Estimates, from a fitted model

For each compound: ML-estimated volume per atom [Å³/atom]; ML-estimated heat conductivity [W/(m K)]; ML-estimated Young's modulus [gigapascals]; ML-estimated bulk modulus [GPa]
Ca1 Ga1 Sn1 is 25.3 2.7 68 46.1
Eu2GeF2O3 is 14.92 2.8 96 80
Ca2HP is 21.1 3.7 74 41.7
O5 P1 S1 is 12.50 5.0 61 29.2
Ag6 O8 Si1 Te1 is 13.91 1.2 63 94
Ce1 I1 Mo1 O4 is 18.30 2.2 64 46.3
Er3GaN is 20.4 18 168 99
Fe2 I1 Tl2 is 23.7 4.9 40.8 36.5